Estimated by a model fitted to DFT

- cubic ErMg(110)/hexagonal NbN(10-10): ML-predicted r2SCAN+rVV10 work of separation 3.26 J/m²
- tetragonal Hf2Ge(112)/cubic LuIr2(111): ML-predicted r2SCAN+rVV10 work of separation 5.24 J/m²
- orthorhombic YGe3(010)/orthorhombic PdP2O6(210): ML-predicted r2SCAN+rVV10 (remark: this method failed a lab check: work of separation) work of separation 3.29 J/m²
- tetragonal NbAs(001)/cubic Nb(110): ML-predicted r2SCAN+rVV10 work of separation 4.76 J/m²
- cubic Rh(111)/cubic RbI(110): ML-predicted r2SCAN+rVV10 (remark: this method failed a lab check: work of separation) work of separation 0.64 J/m²
- film of Hf(0001) on δ-MoN-type MoN(0001): ML-predicted r2SCAN+rVV10 (remark: this method has passed no lab check, and failed one on pairs that react) work of separation 5.37 J/m²
- monoclinic Nb6C5(110)/hexagonal Sr(0001): ML-predicted r2SCAN+rVV10 work of separation 2.18 J/m²
- P42/mnm TaO2(110) on Pbca HfO2(010): ML-predicted r2SCAN+rVV10 (remark: this method failed a lab check: work of separation) work of separation 1.78 J/m²
- tetragonal Ni3P(101)/hexagonal TaGe2(10-10): ML-predicted r2SCAN+rVV10 work of separation 3.26 J/m²
- orthorhombic VB(010)/cubic CsPbCl3(110): ML-predicted r2SCAN+rVV10 (remark: this method failed a lab check: work of separation) work of separation 1.38 J/m²
- Im-3m Fe(111) on P63/mmc NbSe2(0001): ML-predicted r2SCAN+rVV10 work of separation 1.69 J/m²
- hexagonal ZrNi3(0001)/hexagonal VP(10-10): ML-predicted r2SCAN+rVV10 work of separation 3.37 J/m²
- cubic ScRh3(100)/TaN(10-11) (P-6m2): ML-predicted r2SCAN+rVV10 work of separation 5.13 J/m²
- tetragonal RuO2(100)/tetragonal Mo2N(101): ML-predicted r2SCAN+rVV10 work of separation 5.1 J/m²
- tetragonal V3B2(201)/cubic HoTl(100): ML-predicted r2SCAN+rVV10 work of separation 3.37 J/m²
- P63/mmc NbSe2(0001) on P63/mmc MoTe2(0001): ML-predicted r2SCAN+rVV10 (remark: this method failed a lab check: work of separation) work of separation 0.42 J/m²
- Pm-3m LuPd(100) on I4/mmm TiGa3(001): ML-predicted r2SCAN+rVV10 work of separation 2.95 J/m²
- cubic Ca(111)/cubic KI(100): ML-predicted r2SCAN+rVV10 (remark: this method failed a lab check: work of separation) work of separation 0.22 J/m²
- cubic Bi2Ir2O7(110)/orthorhombic Sr2GeSe4(010): ML-predicted r2SCAN+rVV10 (remark: this method failed a lab check: work of separation) work of separation 1.16 J/m²
- tetragonal TiAl(101)/trigonal PtSe2(0001): ML-predicted r2SCAN+rVV10 work of separation 1.52 J/m²
- P-4m2 InGaSb2(100) [zincblende (110)] on Pm-3m LaAlO3(110): ML-predicted r2SCAN+rVV10 work of separation 0.82 J/m²
- tetragonal Zn3P2(001)/tetragonal Bi2OS2(001): ML-predicted r2SCAN+rVV10 work of separation 0.74 J/m²
- orthorhombic Cu2GeTe3(101)/trigonal CaO2H2(0001): ML-predicted r2SCAN+rVV10 (remark: this method failed a lab check: work of separation) work of separation 0.3 J/m²
- P63/mcm Ti5Si3(10-10) on Pm-3m NdZn(110): ML-predicted r2SCAN+rVV10 work of separation 2.96 J/m²
- film of Ir(001) on rock salt-type NbC(110): ML-predicted r2SCAN+rVV10 (remark: this method has passed no lab check, and failed one on pairs that react) work of separation 5.44 J/m²
- orthorhombic Ni2Si(001)/cubic ZrB12(100): ML-predicted r2SCAN+rVV10 work of separation 3.47 J/m²
- orthorhombic Zn2SnO4(010) [spinel (110)]/monoclinic LuNbO4(010): ML-predicted r2SCAN+rVV10 work of separation 1.26 J/m²
- trigonal Ti2O(01-11)/hexagonal Ru(0001): ML-predicted r2SCAN+rVV10 work of separation 4.52 J/m²
- film of Fe(110) on rutile-type OsO2(110): ML-predicted r2SCAN+rVV10 (remark: this method has passed no lab check, and failed one on pairs that react) work of separation 3.42 J/m²
- Pm-3m YAg(111) on P6/mmm YB2(10-11): ML-predicted r2SCAN+rVV10 work of separation 2.23 J/m²
- cubic Mo3Si(110)/rhombohedral BaTiO3(11-20): ML-predicted r2SCAN+rVV10 (remark: this method failed a lab check: work of separation) work of separation 1.9 J/m²
- cubic InP(110)/tetragonal CuAlTe2(001): ML-predicted r2SCAN+rVV10 work of separation 0.8 J/m²